Machine-learning estimates for possibly hypothetical materials

Formula & Space group & System & Theory & Remark & Result \\
\hline
RhTe2/MoSi2N4 monolayer & - & - & ML-r2SCAN+rVV10 with HSE06 band edges & this method failed a lab check & n-type Schottky barrier 1.4 eV \\
orthorhombic Fr4NaCu(HF2)F7 & Pmmm, #47 & - & ML-r2SCAN+U+rVV10 & - & E_form -2.4 eV/atom \\
amorphous As21Ge21Sn35Te23 & - & - & ML-r2SCAN+rVV10 & a learned potential made the glass & E 37 GPa \\
Mg3Al3InF16 & P21/c & - & ML-r2SCANh & - & ion-clamped dielectric constant 2.1 \\
monoclinic cadmium scandium aluminum oxide (CdSc4AlO8) & Pm, #6 & - & ML-r2SCAN & - & bulk modulus B 160 GPa \\
tetragonal W-Rh compound WRh3 & I4/mmm, #139 & - & ML-PBEsol with spin–orbit coupling & - & bulk resistivity at room temperature 14 μΩ-cm \\
trigonal actinium niobium oxide (AcNb7O19) & P321, #150 & - & ML-r2SCAN & without LO-TO splitting & maximum zone-center phonon frequency (no LO-TO splitting) 918 cm⁻¹ \\
a-Al2O3/W3Al interface, with 2 interfacial O atoms per nm² & - & - & ML-r2SCAN & a learned potential made the glass & W_sep (unrelaxed) 2.2 J/m^2 \\
orthorhombic ordered Cs0.5K0.5In4Ga3 & P2_12_12_1, #19 & - & ML-r2SCAN & - & bulk resistivity at room temperature 97 μΩ-cm \\
Sr2Pd3ZnAl4 & P-4m2 & - & ML-r2SCAN & - & shear modulus G 20 GPa \\
4H-SiC (0001)/CaAl2 interface & - & - & ML-r2SCAN & - & energy per unit interface area 1.5 J/m^2 \\
tetragonal Ba-Sr-Ca compound BaSr2Ca4 & I-4m2, #119 & - & ML-r2SCAN & - & plasma frequency 1.8 eV \\
hexagonal Y-Au-Al compound Y2AuAl3 & P6_3/mmc, #194 & - & ML-r2SCAN & - & E_form -0.7 eV/atom \\
amorphous SiO2/HfO2 with a mixed-oxide dipole layer (50% Ag, 50% In) & - & - & ML-r2SCAN & a learned potential made the glass; this method failed a lab check; the HfO2 is largely crystalline & Vth change -0.67 V \\
non-crystalline La0.48Lu0.34Al0.18O1.5 & - & - & ML-r2SCAN & a learned potential made the glass & ε_s 19 \\
cubic BaBi2Si3O9(TeO3) & P2_13, #198 & temperature: 300 & ML-r2SCAN & - & average LTC at room temperature excluding isotope scattering, from r2SCAN Boltzmann transport calculations 1.5 W/m-K \\
P63/mmc PtSb(10-11) on Pnma BeAl2O4(100), fit 3 & - & - & ML-r2SCAN+rVV10 & this method failed a lab check & interfacial work of separation 1.4 J/m^2 \\
non-crystalline Si0.57Ge0.36B0.07O1.965 & - & - & ML-r2SCAN+rVV10 & a learned potential made the glass & per-atom formation energy -2.5 eV/atom \\
film of Mo (111) on SrN6 (001), lattice match 4 & - & - & ML-r2SCAN+rVV10 with HSE06 band edges & this method failed a lab check & n-type Schottky barrier 1.8 eV \\
Cs2Tl3F5 & C2/m & - & ML-HSE06 & - & estimated E_gap 3.8 eV \\
orthorhombic cesium sodium titanium oxide (CsNaTiO3) & Cmcm, #63 & interstitial H atom & an ML model of the study of a defect (r2SCAN, against HSE06's band edges) & further charges may be stable & defect formation energy at mid-gap under the most favorable growth conditions 0.8 eV \\
tetragonal V-Cr-Ir compound VCr4Ir5 & P4/mmm, #123 & (100) slab & ML-r2SCAN & - & surface energy γ 2.8 J/m^2 \\
monoclinic ScAl31Si8B12 & Pm, #6 & (001) slab & ML-RPBE & - & ΔE_N (RPBE) -1.0 eV \\
rhombohedral calcium cadmium tungsten oxide (Ca2CdWO6) & R3, #146 & - & ML-HSE06 & - & ε_s 19 \\